Neural-network predictions for known or invented materials (not calculations)

We ran ML-r²SCAN with HSE06 band edges on the Sr_Zn defect in O₈SrV₂Zn₂ in P2₁/c (remark: further charges may be stable) and found that its donor level (0/1+) below Ec is 3.99 eV.

When the Oᵢ defect in O₃Sc₂ in Fdd2 is calculated with ML-HSE06 hybrid DFT (remark: further charges may be stable), the donor level (0/1+) below Ec is 4.75 eV.

When the Mn_Ca defect in CaSe in Fm3̄m is calculated with ML-r²SCAN+rVV10 with HSE06 band edges (remark: further charges may be stable), the donor level (0/1+) below Ec is 2.84 eV.

When the Gd_Zn defect in MgSe₂Zn in R3m is calculated with ML-r²SCAN+rVV10 with HSE06 band edges (remark: further charges may be stable; 4f levels left out), the donor level (0/1+) below Ec is 0.04 eV.

We ran ML-HSE06 hybrid DFT on Sn on In's site in In2TeO6 in P321 (remark: further charges may be stable) and found that its donor level (0/1+) below Ec is 0.00 eV.

When the Kᵢ defect in As₂GaK₃ in P1̄ is calculated with ML-r²SCAN+rVV10 with HSE06 band edges (remark: further charges may be stable), the donor level (0/1+) below Ec is 0.07 eV.

We ran ML-r²SCAN with HSE06 band edges on interstitial O in Ca5Ga6O14 in Cmc21 (remark: further charges may be stable) and found that its donor level (0/1+) below Ec is 3.58 eV.

When the Cl_O defect in O₆P₂Pt in Pmna is calculated with ML-HSE06 hybrid DFT (remark: further charges may be stable), the donor level (0/1+) below Ec is 2.24 eV.

We ran ML-HSE06 hybrid DFT on C on N's site in Zr3N4 in I-43d (remark: further charges may be stable) and found that its donor level (0/1+) below Ec is 1.06 eV.

When Hf vacancy in Hf3GeO8 in I-42m is calculated with ML-r²SCAN with HSE06 band edges (remark: further charges may be stable), the donor level (0/1+) below Ec is 4.96 eV.

We ran ML-HSE06 hybrid DFT on the Br_Se defect in BCuSe₂ in I4̄2d (remark: further charges may be stable) and found that its donor level (0/1+) below Ec is 1.09 eV.

When the N_O defect in NbO₄Y in I4₁/a is calculated with ML-r²SCAN with HSE06 band edges (remark: further charges may be stable), the donor level (0/1+) below Ec is 3.55 eV.